Estimated by a model fitted to DFT

At the ML-predicted r2SCAN level, the interstitial Se atom in charge state 0 in ZnTe (F-43m) (zinc-blende) shows a migration barrier of 0.68 eV.

According to surrogate HSE06, a complex of a single Si interstitial and substitutional Ge on the Si site at nearest-neighbour separation in alpha-quartz SiO2 has a binding energy for Ge_Si(0) + Si_i(+2) → Ge_Si–Si_i(+2) of 0.43 eV.

At the ML-HSE06 level, Ga in place of one Sc atom next to a K atom occupying a Sc site in bixbyite Sc2O3 (remark: shallow levels aren't counted) shows a 0/-1 level relative to the VBM of 1.65 eV.

According to ML-estimated HSE06, I substituting for Si and a single Si vacancy on neighbouring sites in zinc-blende SiGe (an ordered alloy) has a binding energy associated with I_Si(+1) + v_Si(0) → I_Si–v_Si(+1) of 1.53 eV.

At the ML-estimated HSE06 level, one P atom in place of a host Al atom and substitutional Zr on the Al site on neighbouring sites in rhombohedral LaAlO3 (R-3c) shows a binding energy (positive if they attract) (Fermi level at mid-gap) of -0.13 eV.

According to ML-predicted HSE06, a complex of P on the O site and interstitial Li in HfZrO4 (Pc) (an ordered alloy) has an energy released by the reaction P_O(-1) + Li_i(+1) → P_O–Li_i(0) of 0.4 eV.

At the ML-HSE06 level, a complex of Cu on the Hf site and substitutional Mg on the Hf sublattice in baddeleyite-type HfO2 shows a binding energy (positive if they attract) (Cu_Hf(-3) + Mg_Hf(-2) → Cu_Hf–Mg_Hf(-5)) of -0.95 eV.

According to ML-HSE06, Ti substituting for Ga paired with an interstitial Be atom at nearest-neighbour distance in zinc-blende GaAs has a neutral-state association energy of 0.43 eV.